Surrogate-model predictions

Calculations on titanium substituting for indium next to substitutional zirconium on the indium sublattice in zinc-blende InP with ML-estimated HSE06 yield a complex binding energy for total charge +2 of -0.27 eV.
Calculations on the P_Hf-Li_i complex in monoclinic HfO2 in P21/c with ML-HSE06 yield a neutral-state association energy of 2.56 eV.